compound; space group; case; method; remark; result
Ba2Sc4Zn2Sn3Se16; R3m; -; ML-DFT (r2SCAN); -; me* 0.207 m_e
Y3Si2Os; Cmmm; -; ML-DFT (r2SCAN); -; formation energy -0.58 eV per atom
BaIn4RuGe2Sb; P4/mmm; -; ML-DFT (r2SCAN); -; shear modulus G 30.6 GPa
Cr; I-43m; isolated La solute atom; ML-DFT (r2SCAN); -; solution energy relative to the elemental solute 4.83 eV
Sc3MnAl2Zn17Ag; R-3m; -; ML-DFT (r2SCAN); -; shear modulus G 53 GPa
non-crystalline Se0.32Te0.22Ge0.21Ga0.14As0.11; -; -; an ML model of a learned potential; -; mass per unit volume 4.84 g/cm3
(001) FeTeO3 surface; Pnma; -; ML-DFT (r2SCAN); -; E_surf 0.30 J m-2
TiC on N-terminated diamond(110); -; -; ML-DFT (r2SCAN); -; interface energy per unit area 4.56 J m-2
amorphous Zr0.8Zn0.2O1.8 on 4H-SiC; -; -; ML-r2SCAN with hybrid band edges; "a learned potential made the glass; this method failed a lab check"; conduction band offset (CBO, Zr0.8Zn0.2O1.8 relative to 4H-SiC) 0.34 eV
Zr3Si2 contact to GaAs(110); -; -; ML-DFT (r2SCAN); -; interface energy per unit area 0.42 J m-2
Y2Cu2Al; C2/m; -; ML-DFT (r2SCAN); -; formation energy -0.35 eV per atom
Pb4CaBi2; I-42d; -; ML-hybrid DFT (HSE06); -; estimated E_gap 0.00 eV
CaMnCl4; P2/c; -; ML-r2SCAN+U+rVV10; -; me* 4.4 m_e
KCo3Hg2Ge26; C2; -; ML-DFT (r2SCAN); -; estimated E_gap 0.00 eV
MoNi3 on 3C-SiC(001); -; -; ML-DFT (r2SCAN); -; interface energy per unit area 1.28 J m-2
NiSi2(110)/1L-BiOI junction; -; -; ML-r2SCAN+rVV10; -; work of separation without relaxation 0.29 J m-2